Estimated by a model fitted to DFT

We ran ML-HSE06 on manganese at a hafnium site paired with yttrium replacing a hafnium atom in HfZrO4 (space group Pc) (an ordered alloy) (remark: shallow levels aren't counted) and found that its (-1/-2) level measured from the valence band maximum is 2.08 eV.

When I_Si–V_Si pair, q = -1 in SiC (space group F-43m) (3C) is calculated with ML-estimated r2SCAN, the rate-limiting migration barrier is 4.69 eV.

We ran ML-predicted r2SCAN on Re_Ge with a neighbouring V_Ge carrying total charge +1 in Ge (space group Fd-3m) (diamond-cubic) and found that its migration energy is 1.79 eV.

We ran ML-predicted HSE06 on a nearest-neighbor pair of an In_Sn substitution and boron in place of one tin atom in rutile SnO2 and found that its binding energy (positive if they attract) (between neutral defects) is 1.16 eV.

We ran surrogate r2SCAN on Zn-site Sr with an adjacent Zn vacancy [-2] in zinc-blende ZnS and found that its migration energy is 1.77 eV.

When a nearest-neighbor pair of fluorine replacing an oxygen atom and beryllium in place of one hafnium atom in HfO2 (space group Pca21) is calculated with ML-predicted HSE06, the binding energy of the -3 complex is 0.59 eV.

We ran ML-predicted HSE06 on Sb on the Ge sublattice in the first coordination shell of an interstitial Na atom in zinc-blende SiGe (an ordered alloy) and found that its stabilization energy of the pair in Sb_Ge(+1) + Na_i(+1) + 2 e⁻ → Sb_Ge–Na_i(0) is 0.11 eV.

When the Ge_Ga-P_Sb complex in zinc-blende GaSb (space group F-43m) is calculated with surrogate HSE06, the complex binding energy with E_F at mid-gap is -0.09 eV.

We ran ML-estimated HSE06 on Al on In's site next to Li on Ga's site in CuAu-I ordered InGaAs2 (an ordered alloy) (remark: shallow levels aren't counted) and found that its position of the -1/-2 level above the VBM is 0.26 eV.

When In in place of one La atom paired with substitutional Mn on the La sublattice in rhombohedral LaAlO3 (space group R-3c) is calculated with ML-estimated HSE06, the binding energy (positive if they attract) (In_La(+1) + Mn_La(+2) → In_La–Mn_La(+3)) is 0.08 eV.

We ran ML-HSE06 on K on Si's site next to Mg on Si's site in β-Si3N4 (space group P63/m) (remark: shallow levels aren't counted) and found that its -2/-3 level, VBM-referenced is 2.38 eV.

When one Li atom in place of a host Ge atom with a vacant Ge site as its nearest neighbour in quartz-type GeO2 is calculated with ML-predicted HSE06, the charge-conserving binding energy for Li_Ge(-3) + v_Ge(0) → Li_Ge–v_Ge(-3) is 1.72 eV.

When vanadium migration by the interstitial mechanism in SiO2 (space group P3221) (α-quartz, charge 0) is calculated with ML-DFT-r2SCAN, the migration barrier is 0.88 eV.

When a single C interstitial directly beside a single Zr vacancy in monoclinic ZrO2 is calculated with estimated HSE06 (remark: shallow levels aren't counted), the ε(-2/-3) referenced to the valence band edge is 4.12 eV.

We ran ML-predicted r2SCAN on La atom at an interstitial site in the +3 charge state in BN (space group F-43m) (zinc-blende) and found that its energy barrier for diffusion (excluding formation) is 3.19 eV.

When vanadium hopping between interstitial positions in hexagonal WSe2 (space group P6_3/mmc) (bulk 2H, q = +1) is calculated with surrogate r2SCAN, the migration barrier is 1.18 eV.

When the Mg_Al-Nb_Al complex in wurtzite AlN (space group P63mc) is calculated with surrogate HSE06 (remark: shallow levels aren't counted), the 0/-1 transition level relative to the CBM (downward) is 1.19 eV.

We ran surrogate HSE06 on an iron atom occupying an indium site paired with manganese in place of one indium atom in bixbyite In2O3 and found that its association energy for Fe_In(0) + Mn_In(0) → Fe_In–Mn_In(0) is 0.09 eV.

We ran surrogate HSE06 on an extra, interstitial Mn atom beside a Fe_i interstitial in zinc-blende ZnSe and found that its binding energy for all-neutral constituents is 0.47 eV.

We ran estimated HSE06 on a complex of a missing Al atom and a K interstitial in zinc-blende AlAs (space group F-43m) (remark: shallow levels aren't counted) and found that its thermodynamic 0/-1 level above the valence band is 0.64 eV.

When lanthanum hopping via vacancies in MgO (space group Fm-3m) (rock-salt, on Mg's site, paired with a vacancy of Mg, charge -1) is calculated with estimated r2SCAN, the rate-limiting migration barrier is 2.92 eV.

We ran ML-estimated HSE06 on the Lu_Cu-Mn_i complex in cuprite (Cu2O) and found that its association energy for Lu_Cu(+1) + Mn_i(+1) → Lu_Cu–Mn_i(+2) is 0.05 eV.

When Pt migration by the interstitial mechanism in CaF2 (space group Fm-3m) (fluorite-type, charge +2) is calculated with ML-r2SCAN, the migration enthalpy is 2.31 eV.

We ran ML-estimated HSE06 on the Ge_La substitutional defect paired with the Sc_La substitutional defect at nearest-neighbour distance in hexagonal La2O3 (space group P-3m1) and found that its fixed-charge binding energy for Ge_La(-1) + Sc_La(0) → Ge_La–Sc_La(-1) is 0.2 eV.

We ran ML-estimated r2SCAN on Zn_Si + V_Si complex in TiSi2 (space group Fddd) (C54) and found that its migration barrier is 1.11 eV.

We ran surrogate HSE06 on the nearest-neighbour pair of a single Mg atom replacing Mo and the Cl_S substitutional defect in bulk 2H-MoS2 (remark: shallow levels aren't counted) and found that its transition level above valence band (0/-1) is 0.2 eV.

When a complex of a Sc_Si substitution and a V_N vacancy in sinoite (Si2N2O) is calculated with surrogate HSE06, the energy lowering upon pairing, Sc_Si(-1) + v_N(0) → Sc_Si–v_N(-1) is 1.24 eV.

When Fe at an interstitial site adjacent to N at a site normally held by O in alpha-Al2O3 is calculated with ML-estimated HSE06 (remark: shallow levels aren't counted), the distance of the +3/+2 level below the conduction band is 7.26 eV.

When one C atom in an interstitial position immediately neighbouring the P-on-N substitution in wurtzite GaN (space group P63mc) is calculated with surrogate HSE06, the binding energy (positive if they attract) (P_N(0) + C_i(0) → P_N–C_i(0)) is 0.42 eV.

We ran ML-HSE06 on substitutional Ta on the Hf site with Mg occupying one Si site as its nearest neighbour in zircon-type HfSiO4 and found that its energy released by the reaction Mg_Si(-2) + Ta_Hf(+1) → Mg_Si–Ta_Hf(-1) is 1.13 eV.

We ran ML-predicted r2SCAN on Br atom at an interstitial site in charge state +3 in Ga2O3 (β-phase) and found that its rate-limiting migration barrier is 0.69 eV.

We ran ML-HSE06 on a complex of S in place of one C atom and interstitial Cr in C (space group Fd-3m) (remark: shallow levels aren't counted) and found that its CBM-referenced depth of ε(-1/-2) is 0.02 eV.